{"formula": "Ti₄PtC₂", "sg": "P2₁", "xc": "ML-r2SCAN meta-GGA", "wavelength (dip in reflectance) [nm]": 506}
{"formula": "Ta15Ru", "sg": "P4mm", "xc": "ML-r2SCAN meta-GGA", "wavelength (dip in reflectance) [nm]": 501}
{"formula": "WRh₆Y", "sg": "P4/mmm", "xc": "ML-r2SCAN meta-GGA", "wavelength (dip in reflectance) [nm]": 498}
{"formula": "WAs", "sg": "Pnma", "xc": "ML-r2SCAN meta-GGA", "wavelength (dip in reflectance) [nm]": 454}
{"formula": "Mn₃Nb", "sg": "Fm3̄m", "xc": "ML-r2SCAN meta-GGA", "wavelength (dip in reflectance) [nm]": 492}
{"formula": "Ba₈Y₄GaPt₃", "sg": "I4/mmm", "xc": "ML-r2SCAN+rVV10", "wavelength (dip in reflectance) [nm]": 431}
{"formula": "Mg₂Cu₃Sr₂", "sg": "R3̄m", "xc": "ML-r2SCAN meta-GGA", "wavelength (dip in reflectance) [nm]": 452}
{"formula": "MgNi2Sn", "sg": "P21/m", "xc": "ML-r2SCAN meta-GGA", "wavelength (dip in reflectance) [nm]": 446}